Estimates, from a fitted model

# ML-estimated forbidden gap [eV]; ML-estimated heat of formation [eV/atom]; ML-estimated high-frequency permittivity
yttrium scandium copper selenide (Y$_{0.95}$Sc$_{0.05}$Cu$_3$Se$_3$) | 0.85, -0.9, 10
Si$_{0.94}$Ga$_{0.06}$O | 2.92, -2.2, 3.9
tin thulium copper sulfide (SnTmCuS$_3$) | 1.58, -1.2, 8
Tb2MnSe4 | 1.78, -1.7, 6.7
Zn2TeF2O3 | 4.39, -1.9, 3.3
YbTlS2 | 1.73, -1.5, 7.0
lanthanum copper manganese oxide (La$_2$CuMnO$_6$) | 0.99, -2.7, 6.7
Nd$_{10}$OS$_{14}$ | 2.68, -2.5, 6.9